Approximate values: calculated results with some random noise added.

Turning to the Si0.5Ge0.5/Si(111) heterojunction with Al on an interfacial Ge or Si site (1.95×10¹⁴ per cm²) (remark: the alloy is an ordered stand-in), the approximate r2SCAN relative energy (Si site in the 2nd atomic layer of Si0.5Ge0.5 vs. main interface site) amounts to 0.0 eV.
As for GaSb/Al0.125Ga0.875Sb on InAs(001), the hole barrier from GaSb into Al0.125Ga0.875Sb with approximate HSE06 + spin-orbit coupling comes out at about 0.20 eV.
With the approximate HSE06 functional, the Em (3D) for Ge migration by the interstitial mechanism in CaF2 (Fm-3m, fluorite-type, charge +2) (remark: r2SCAN's barrier changed by -0.34 eV from the smaller supercell to the larger, so it may not be converged in the cell's size) works out to 2.40 eV.
The approximate r2SCAN result for the lowest energy found relative to the nearest-neighbour configuration for defects 5.08 Å apart in charge state +1 of the O(S)-Re(Mo) associate in 2H-MoS2 (P63/mmc, no. 194) is -0.11 eV.
As for orthorhombic SiS2 (100) on rhombohedral MoS2 (0001), the hole barrier from SiS2 into MoS2 with approximate r2SCAN+rVV10 with HSE06 band edges comes out at about -1.39 eV.
Using approximate PBE0, we find that the (−2/−1) level relative to the valence band maximum for the Ge(Al)-Zr(Al) associate in AlN (remark: the host may rearrange around Ge_Al–Zr_Al(-2)) is about 5.6 eV.
With the approximate r2SCAN (VASP, relaxed) functional, the ΔE_seg (bulk reference) for wide sample 9 of the contact of amorphous Ti0.50(Si,Ge)0.50 on Si0.5Ge0.5 with Ge replaced by B at plane 2, site 5 (3 Ge and 1 Si neighbours) works out to 0.4 eV.
[approximate r2SCAN] The GB segregation energy at the energetically preferred site for Au in the Al matrix (T = 750 K) is about -0.7 eV.
What does approximate HSE06 + spin-orbit coupling give for the shift in the Schottky barrier for electrons of Ga_Si in the film at the a-Ti0.33Si0.67/Si interface (sample 4, site 1, neighbors: 4 Si)? 0.28 eV.
The approximate r2SCAN value of the GB segregation energy at the energetically preferred site for Be in the Ir matrix (T = 900 K) is -1.21 eV.
[approximate HSE06] The Em (3D) for Ga interstitial migration in AlAs (q=+1) is 1.4 eV.
